Surrogate-model predictions

compound, symmetry, system, theory, remark, result
cubic Y2O3, Ia-3, Fe on Y's site next to Zn on Y's site, ML-HSE06 hybrid DFT, shallow levels aren't counted, transition level above valence band (0/-1) 1.48 eV
zircon-type ZrSiO4, I4_1/amd, "Te–vacancy pair moving on the O sublattice, +2 charge state", ML-predicted HSE06 hybrid DFT, -, migration barrier 3.2 eV
4H-SiC, -, Bi–Se complex (Bi_Si–Se_C), estimated HSE06 hybrid DFT, -, binding energy (positive if they attract) (Bi_Si(+1) + Se_C(+2) → Bi_Si–Se_C(+3)) -1.18 eV
bixbyite In2O3, Ia-3, Ca on In's site next to Lu on In's site, ML-HSE06 hybrid DFT, -, binding energy (positive if they attract) (Fermi level at the host's own trapped hole's level) 0.17 eV
anatase TiO2, I41/amd, Fe on Ti's site next to interstitial Li, estimated HSE06 hybrid DFT, -, binding energy (positive if they attract) (between neutral defects) 2.44 eV
wurtzite ZnO, P6_3mc, Li–Y complex (Li_Zn–Y_Zn), estimated HSE06 hybrid DFT, -, binding energy (positive if they attract) (Li_Zn(-1) + Y_Zn(+1) → Li_Zn–Y_Zn(0)) 0.62 eV
orthorhombic Si2N2O, Cmc2_1, "Cr_i migration, neutral", estimated HSE06 hybrid DFT, -, migration barrier 0.53 eV
diamond cubic Si, Fd-3m, Sb–Se complex (Sb_Si–Se_Si), ML-HSE06 hybrid DFT, -, binding energy (positive if they attract) (Sb_Si(+1) + Se_Si(0) + e⁻ → Sb_Si–Se_Si(0)) 0.78 eV
α-quartz SiO2, P3221, interstitial H next to interstitial Na, ML-predicted HSE06 hybrid DFT, -, binding energy (positive if they attract) (H_i(+1) + Na_i(+1) → H_i–Na_i(+2)) -1.13 eV
α-Al2O3, R-3c, Fe–La complex (Fe_Al–La_Al), ML-HSE06 hybrid DFT, shallow levels aren't counted, transition level above valence band (-1/-2) 7.37 eV
rock-salt MgO, -, Ge–Sc complex (Ge_Mg–Sc_Mg), ML-predicted HSE06 hybrid DFT, -, binding energy (positive if they attract) (between neutral defects) 0.86 eV
cubic Sc2O3, Ia-3, Al on Sc's site next to interstitial Fe, ML-HSE06 hybrid DFT, -, binding energy (positive if they attract) (Al_Sc(-1) + Fe_i(-1) → Al_Sc–Fe_i(-2)) 0.62 eV
bcc Nb, Im-3m, Ge–vacancy pair moving on the Nb sublattice, ML-estimated r2SCAN meta-GGA, -, migration barrier 0.98 eV
monoclinic Ga2O3, -, As–Mg complex (As_O–Mg_Ga), ML-predicted HSE06 hybrid DFT, -, binding energy (positive if they attract) (As_O(+1) + Mg_Ga(-1) → As_O–Mg_Ga(0)) 0.37 eV
zinc-blende SiGe, F-43m, "S on Si's site next to interstitial F, an ordered alloy", ML-estimated HSE06 hybrid DFT, -, binding energy (positive if they attract) (Fermi level at the conduction band's bottom) 0.5 eV
hafnon (HfSiO4), -, B–Ni complex (B_Si–Ni_i), estimated HSE06 hybrid DFT, shallow levels aren't counted, transition level above valence band (0/-1) 4.35 eV
monoclinic HfO2, P2_1/c, "I_i migration, -1 charge state", ML-predicted r2SCAN meta-GGA, -, migration barrier 1.69 eV
zinc-blende GaAs, F-43m, As on Ga's site next to In on Ga's site, surrogate HSE06 hybrid DFT, -, binding energy (positive if they attract) (As_Ga(0) + In_Ga(0) → As_Ga–In_Ga(0)) 0.08 eV
wurtzite BeO, P6_3mc, Ga–Y complex (Ga_Be–Y_Be), ML-estimated HSE06 hybrid DFT, shallow levels aren't counted, transition level below conduction band (0/-2) 1.51 eV
zinc-blende GaP, -, La–N complex (La_Ga–N_i), ML-estimated HSE06 hybrid DFT, shallow levels aren't counted, transition level below conduction band (+1/0) 1.71 eV
bcc W, Im-3m, Re–vacancy pair moving on the W sublattice, surrogate r2SCAN meta-GGA, -, migration barrier 2.05 eV
hexagonal BN, -, B–Sc complex (B_N–Sc_B), ML-HSE06 hybrid DFT, shallow levels aren't counted, transition level below conduction band (+2/+1) 4.33 eV
2H-WSe2, -, Ta–Zr complex (Ta_W–Zr_W), ML-HSE06 hybrid DFT, shallow levels aren't counted, transition level above valence band (0/-1) 0.19 eV
C, Fd-3m, "Sb migration by the interstitial mechanism, diamond-cubic, charge +3", ML-predicted r2SCAN meta-GGA, -, migration barrier 5.08 eV